Note: every value here is a machine-learned estimate of the named method's result; none was calculated or measured. Some random noise has been added.

For the vacancy-dopant cluster Mg3CV in diamond cubic Si (Fd3̄m, #227), estimated HSE06 gives the total complex binding energy (summed formation energies of the neutral constituents minus that of the neutral cluster) as 4.54 eV.
Within the estimated HSE06 approximation, the E<sub>b</sub> for neutral pair from neutral constituents (positive means attraction) for Cl on Si's site next to Nb on Si's site in diamond cubic Si (Fd-3m) takes the value 2.1 eV.
Property: E_bind (neutral pair from neutral constituents, > 0 is attractive); system: the complex formed by a vacancy on the Si sublattice and a La atom occupying a Ge lattice site in zinc-blende SiGe (ordered alloy structure); estimated HSE06 value: 3.1 eV.
Note on a vacancy with one Ge and three S on neighbouring lattice sites in Si (remark: all defects neutral): cumulative binding energy with estimated HSE06 is about 8.6 eV.
For a pair made of boron substituting for germanium and an interstitial hafnium atom in zinc blende SiGe (F-43m, ordered alloy structure), estimated HSE06 gives the binding energy of the complex for neutral defects (positive means attraction) as 1.1 eV.
